* Hf1 N8 Sc6 Zr1 (R-3m): ML-r2SCAN compression modulus 228 GPa
* amorphous zirconium hafnium lanthanum oxynitride (Zr0.58Hf0.27La0.15O0.508N0.944): ML-r²SCAN with HSE06's shift (remark: a learned potential made the glass; this method failed a lab check) predicted Tauc gap energy ET 2.8 eV
* Bi2 Cd1 Ti4 (I4/mcm), (1 1 0) surface: ML-r2SCAN work function φ 4.6 eV
* CsCdInBr6 (P312): ML-r²SCAN+rVV10 hole effective mass 8 m_0
* TaB/ZnTe(001) Schottky junction: ML-r2SCAN interfacial energy 2.1 J/m^2
* 1L TiS3 in contact with Pt(100): ML-r²SCAN+rVV10 unrelaxed work of separation W_sep 2.2 J/m^2
* amorphous Ge0.59Al0.22Sn0.13Hf0.06O1.89: ML-r²SCAN+rVV10 (remark: a learned potential made the glass) elastic modulus 83 GPa
* SrCu2O2(101) grown on La2O2S(01-11): ML-r²SCAN+rVV10 with HSE06 band edges valence band offset (SrCu2O2 relative to La2O2S) 0.7 eV